Surrogate-model predictions

compound	functional	remark	result
Rh(001) on orthorhombic perovskite-structured LaGaO$_{3}$(100)	estimated r²SCAN+rVV10	this method failed a lab check: a work of adhesion's change between two substrates	work of separation (WoS) 1.92 J/m2
film of cubic HoRh(111) on tetragonal TlInTe$_{2}$(100)	estimated r²SCAN+rVV10	this method failed a lab check: work of separation	work of interfacial separation 1.9 J/m2
film of orthorhombic V$_{3}$B$_{4}$(001) on monoclinic TaS$_{3}$(10-1)	estimated r²SCAN+rVV10	-	work of interfacial separation 2.17 J/m2
film of cubic CuAu$_{3}$(111) on orthorhombic SrZnO$_{2}$(001)	estimated r²SCAN+rVV10	this method failed a lab check: work of separation	work of interfacial separation 1.3 J/m2
film of cubic ErAs(100) on tetragonal CdAs$_{2}$(100)	estimated r²SCAN+rVV10	this method failed a lab check: work of separation	work of interfacial separation 0.79 J/m2
I4/m Hf5Te4(110) on P4/mmm NbRu(101)	estimated r²SCAN+rVV10	-	work of interfacial separation 2.44 J/m2
film of hexagonal K$_{3}$Sb(10-10) on trigonal SrMg$_{2}$N$_{2}$(0001)	estimated r²SCAN+rVV10	-	work of interfacial separation 0.38 J/m2
Fdd2 Y3Ge5(001) on Fm-3m Ni(110)	estimated r²SCAN+rVV10	-	work of interfacial separation 3.31 J/m2
Pm-3m YPd3(100) on Im-3m Li(111)	estimated r²SCAN+rVV10	-	work of interfacial separation 2.81 J/m2
film of hexagonal LaCu$_{2}$(0001) on monoclinic ScAl$_{3}$N$_{4}$(010) [wurtzite (11-20)]	estimated r²SCAN+rVV10	this method failed a lab check: work of separation	work of interfacial separation 1.63 J/m2
P-421m AgYTe2(001) on C2/c BiVO4(010)	estimated r²SCAN+rVV10	-	work of interfacial separation 0.95 J/m2
film of monoclinic MoO$_{2}$(10-1) on tetragonal Ti$_{3}$Ge(101)	estimated r²SCAN+rVV10	-	work of interfacial separation 3.52 J/m2